Estimates for ideal, clean interfaces

Crystal, Method, Remark, Result
film of PdGe(011) (Pnma) on CoF2(101) (P42/mnm), ML-estimated r²SCAN+rVV10, this method failed a lab check: work of separation, work per unit area to separate the interface into two free surfaces 0.64 J/m^2
film of NbAs(001) (I41md) on NaTmS2(10-14) (R-3m), ML-estimated r²SCAN+rVV10, this method failed a lab check: work of separation, work per unit area to separate the interface into two free surfaces 1.44 J/m^2
film of Ti3Al(10-10) (P63/mmc) on RbLaS2(0001) (R-3m), ML-estimated r²SCAN+rVV10, this method failed a lab check: work of separation, work per unit area to separate the interface into two free surfaces 0.31 J/m^2
film of ZrS2(0001) (P-3m1) on SnS2(0001) (P-3m1), ML-estimated r²SCAN+rVV10, -, work per unit area to separate the interface into two free surfaces 0.26 J/m^2
Pm-3m PdCu3(110) on P-3m1 Er2O2Se(01-11), ML-estimated r²SCAN+rVV10, this method failed a lab check: work of separation, work per unit area to separate the interface into two free surfaces 1.37 J/m^2
Cu(001) on Si3N4(0001) (α-silicon nitride structure), ML-estimated r²SCAN+rVV10, this method failed its lab check, reversible work per unit area to separate the interface into two free surfaces 1.93 J/m^2
Amm2 BaTiO3(100) on Fd-3m ZnGa2O4(100), ML-estimated r²SCAN+rVV10, -, work per unit area to separate the interface into two free surfaces 2.03 J/m^2
film of HfIr3(110) (Pm-3m) on YB12(100) (Fm-3m), ML-estimated r²SCAN+rVV10, -, work per unit area to separate the interface into two free surfaces 4.81 J/m^2
film of ZrRu(110) (Pm-3m) on Ir(111) (Fm-3m), ML-estimated r²SCAN+rVV10, -, work per unit area to separate the interface into two free surfaces 5.06 J/m^2
P42/m PdS(110) on Pnma YF3(010), ML-estimated r²SCAN+rVV10, -, work per unit area to separate the interface into two free surfaces 0.33 J/m^2
film of ThN(100) (Fm-3m) on CaAl4O7(110) (C2/c), ML-estimated r²SCAN+rVV10, this method failed a lab check: work of separation, work per unit area to separate the interface into two free surfaces 2.22 J/m^2
film of NbC(100) (Fm-3m) on CuS(0001) (P63/mmc), ML-estimated r²SCAN+rVV10, -, work per unit area to separate the interface into two free surfaces 1.67 J/m^2
Pa-3 CuS2(110) on I-42d CuInSe2(110), ML-estimated r²SCAN+rVV10, this method failed a lab check: work of separation, work per unit area to separate the interface into two free surfaces 0.87 J/m^2
film of PbF2(111) (Fm-3m) on Li2Te(111) (Fm-3m), ML-estimated r²SCAN+rVV10, -, work per unit area to separate the interface into two free surfaces 0.55 J/m^2
film of MnAs(10-10) (P63/mmc) on Ag2O(110) (Pn-3m), ML-estimated r²SCAN+rVV10, this method failed a lab check: work of separation, work per unit area to separate the interface into two free surfaces 1.71 J/m^2
film of CaF2(111) (Fm-3m) on CuCl(111)A (F-43m), ML-estimated r²SCAN+rVV10, -, work per unit area to separate the interface into two free surfaces 0.29 J/m^2
film of La2O3(0001) (P-3m1) on BaO(100) (Fm-3m), ML-estimated r²SCAN+rVV10, -, work per unit area to separate the interface into two free surfaces 0.53 J/m^2
Pnnm CrB4(101) on Fd-3m YRh2(100), ML-estimated r²SCAN+rVV10, -, work per unit area to separate the interface into two free surfaces 3.94 J/m^2
Im-3m Na(110) on P-4m2 AlInAs2(112) [zincblende (110)], ML-estimated r²SCAN+rVV10, this method failed a lab check: work of separation, work per unit area to separate the interface into two free surfaces 1.02 J/m^2
Ta(110) on an YVO4(110) (zircon type) substrate, ML-estimated r²SCAN+rVV10, this method failed a lab check: a work of adhesion's change between two substrates, reversible work per unit area to separate the interface into two free surfaces 2.09 J/m^2
film of Bi2O2Te(103) (I4/mmm) on MgBe2N2(0001) (P-3m1), ML-estimated r²SCAN+rVV10, -, work per unit area to separate the interface into two free surfaces 0.71 J/m^2
Pnma TiB(101) on Pm-3m SrMg(100), ML-estimated r²SCAN+rVV10, -, work per unit area to separate the interface into two free surfaces 2.45 J/m^2
Pbcn FeAl3Si2(100) on Immm V3B4(001), ML-estimated r²SCAN+rVV10, -, work per unit area to separate the interface into two free surfaces 3.95 J/m^2
film of V3Ge(110) (Pm-3n) on HfW2(111) (Fd-3m), ML-estimated r²SCAN+rVV10, -, work per unit area to separate the interface into two free surfaces 5.79 J/m^2